Crystal; Symmetry; Case; Method; Remark; Result
AgH22C22N11O15; Pm; -; ML-r²SCAN; -; r2SCAN band gap before spin-orbit correction 1.58 eV
Sr2Ca3Mn5C5; P4/nmm, #129; -; ML-r²SCAN; -; largest phonon band gap 133 cm-1
Hf2ZrZn6; P6/mmm; -; ML-r²SCAN; -; average volume per atom 16.7 A^3/atom
Gd4Ga3BO6F10; P21/c, #14; -; ML-r²SCAN; -; Weiss constant θ -16 K
Zr3NiSnPt; I41/amd, #141; -; ML-r²SCAN; -; imaginary part of the interband dielectric function at 5 eV 10.3
Ba2RuIrIn2; P-4m2, #115; -; ML-r2SCAN+rVV10; -; R(650 nm) 48.2 %
La5SnTe4; I4/m, #87; -; ML-r2SCAN+rVV10; -; N(EF) 0.518 per eV per atom
Ba2Ag6ZnY; R-3m, #166; -; ML-r²SCAN; -; imaginary part of the interband dielectric function at 5 eV 4.25
Zn3NiAg8As3Pt9; P-6m2, #187; -; ML-r²SCAN; -; solar absorptance at zero transmittance 37.0 %
Mg3ZnTe4; P-43m; Zn vacancy, in the growth that favours it most; ML-r2SCAN+rVV10 with HSE06 band edges; further charges may be stable; formation energy (charge +2, Fermi level at VBM) 1.60 eV
Zr3Cu4Ag4; Immm, #71; -; ML-r²SCAN; -; specific heat capacity at constant volume cV (T = 298 K) 0.272 J/(g K)
La2Zn4Sn2Ir; P3, #143; -; ML-r²SCAN; -; volume-specific absorption cross-section σ_abs/V of a small sphere in H₂O (400–700 nm) 13.6 μm²/μm³
MoSbOCl9; P21/c; -; ML-r2SCAN+rVV10; -; specific heat capacity at constant volume cV (T = 298 K) 0.485 J/(g K)
Cu(111)/TiSi(110) interface; -; -; ML-r2SCAN+rVV10; -; metal–substrate distance 1.63 angstrom
Si5H6ClSbO5; P-1; -; ML-r2SCAN+rVV10; -; predicted Eg^dir 3.97 eV
SrCaIrAuC; R-3m, #166; -; ML-r²SCAN; -; imaginary part of the interband dielectric function at 2 eV 10.0
Bi3GaS6; Cmc21, #36; at T = 300 K; ML-r2SCAN+rVV10; -; isochoric heat capacity Cv 1.59 MJ/(m³ K)
SnSb2Te4; R3m, #160; -; ML-r2SCAN+rVV10; -; total DOS at the Fermi energy calculated with SOC 0.0267 per eV per atom
CsKTl2Br8; I-4; -; ML-r2SCAN+rVV10 shifted to the HSE06 gap; -; predicted blueshift of the absorption onset from the bandgap 0.048 eV
La4GaTe3; I4/mmm, #139; -; ML-r2SCAN+rVV10; -; R(650 nm) 34.9 %
Ta2Zn2Ga5Co3; Cmmm, #65; -; ML-r²SCAN; -; average volume per atom 14.2 A^3/atom
In4Co5Mo4; C2/m, #12; -; ML-r²SCAN; -; visible transmittance T_vis at a film thickness of 10 nm 13.9 %
V7Cu; Pmna, #53; -; ML-r²SCAN; -; universal anisotropy 0.42
Zn3Co2O7; Cc, #9; -; ML-r2SCAN+U; -; ΔE to next CB (same spin) 0.03 eV
Pr2Ir3Ge5; Ibam, #72; -; ML-r²SCAN; -; hyperbolic bandwidth 0.000 eV
Ti4Mo2Pb3O6; P42/mmc; -; ML-r²SCAN; -; lowest Drude plasma frequency 0.89 eV
Sr2Co3Zn4Al; P-4m2, #115; -; ML-r²SCAN; -; N(EF) 0.449 per eV per atom
Co5Rh6Al5; Pmma, #51; -; ML-r²SCAN; -; R_min at the reflectivity dip 52.0 %
scheelite-type CsReO4; -; -; ML-r²SCAN; -; ratio of bulk modulus to shear modulus 2.38
Zn4SSe3; Pmm2, #25; at T = 300 K; ML-r2SCAN+rVV10; -; κph with boundary scattering for 100 nm grains 6.3 W/mK
Zn7CrSi3Te19Rh3; Pm, #6; -; ML-r2SCAN+rVV10; -; maximum local moment m_max 3.20 μ_B
PdTiBa2; P-3m1, #164; -; ML-r2SCAN+rVV10; -; cohesive energy per atom 3.64 eV per atom